According to ML-r2SCAN with HSE06 band edges, Se on Cd's site in CdBeSe2 (Pna21) (remark: further charges may be stable) has an ε(0/-) − Ev of 1.83 eV.